compound, theory, density [g/cm^3]
non-crystalline Te₅₂Se₂₉Sb₁₄Ge₅, an ML model of a learned potential, 5.40
amorphous Sb63La28Y9 oxynitride with 21% N, an ML model of a learned potential, 5.37
amorphous Ge48As13Se39, an ML model of a learned potential, 4.69
non-crystalline Sr₀.₄₆Ta₀.₂₄Si₀.₂₁Ti₀.₀₉O₁.₄₇N₀.₁₃, an ML model of a learned potential, 4.93